Properties predicted by machine learning for known or invented materials

According to ML-r²SCAN+rVV10, CuGeSe<sub>4</sub> (space group No. 10) has a CIELAB lightness of 67.6.
At the ML-r²SCAN level, ordered In<sub>0.6</sub>Ga<sub>0.4</sub> (space group No. 127) shows a CIELAB lightness of 95.5.
At the ML-r²SCAN level, GeSc<sub>6</sub>Se<sub>3</sub>Sn<sub>2</sub> (space group No. 12) shows a CIELAB lightness of 71.7.
According to ML-r²SCAN, Hg<sub>2</sub>NiTe<sub>4</sub> (space group No. 12) has a CIELAB lightness of 80.5.
According to ML-r²SCAN, As<sub>2</sub>FePt (space group No. 194) has a CIELAB lightness of 78.2.
At the ML-r²SCAN level, Mg<sub>3</sub>MnSn<sub>4</sub> (space group No. 147) shows a CIELAB lightness of 87.5.
At the ML-r²SCAN level, Nb<sub>2</sub>SnTa (space group No. 40) shows a CIELAB lightness of 79.1.
At the ML-r²SCAN level, Ba<sub>2</sub>IrPdZn<sub>6</sub> (space group No. 225) shows a CIELAB lightness of 67.7.
At the ML-r²SCAN level, Al<sub>9</sub>Rh<sub>3</sub>Y (space group No. 225) shows a CIELAB lightness of 74.8.
According to ML-r²SCAN, Ba<sub>2</sub>GaMg<sub>6</sub> (space group No. 164) has a CIELAB lightness of 84.3.
According to ML-r²SCAN, Ca2PdAg (space group P4/mmm) has a CIELAB lightness of 87.6.
At the ML-r²SCAN level, Au<sub>2</sub>HfSn (space group No. 225) shows a CIELAB lightness of 82.2.
At the ML-r²SCAN level, Cu<sub>18</sub>Ir<sub>2</sub>La<sub>2</sub>Ni (space group No. 71) shows a CIELAB lightness of 82.1.
At the ML-r²SCAN level, GaTaY (space group No. 129) shows a CIELAB lightness of 76.1.
According to ML-r²SCAN, Al<sub>2</sub>Ru<sub>3</sub>Te (space group No. 129) has a CIELAB lightness of 73.9.
At the ML-r²SCAN+rVV10 level, IrS<sub>4</sub>Sn (space group No. 12) shows a CIELAB lightness of 59.5.
According to ML-r²SCAN, Cu<sub>6</sub>Ni<sub>2</sub>PdZn<sub>14</sub> (space group No. 140) has a CIELAB lightness of 84.4.
According to ML-r²SCAN, Mg<sub>3</sub>Pd<sub>3</sub>Zn (space group No. 166) has a CIELAB lightness of 88.1.
According to ML-r²SCAN, Ag<sub>12</sub>GaZn<sub>6</sub> (space group No. 204) has a CIELAB lightness of 90.5.
According to ML-r²SCAN, CPdRh<sub>2</sub>Ti (space group No. 123) has a CIELAB lightness of 81.1.
At the ML-r²SCAN level, Ca3W2N6 (space group I4/mmm) shows a CIELAB lightness of 61.6.
At the ML-r²SCAN level, ordered Sc<sub>5</sub>MnAl<sub>3.5</sub>In<sub>2.5</sub> (space group No. 12) shows a CIELAB lightness of 77.5.
According to ML-r²SCAN, AgGa<sub>3</sub>Mg<sub>4</sub> (space group No. 123) has a CIELAB lightness of 91.9.
At the ML-r²SCAN level, AlAs<sub>2</sub>Ru<sub>5</sub>Zr<sub>2</sub> (space group No. 127) shows a CIELAB lightness of 77.1.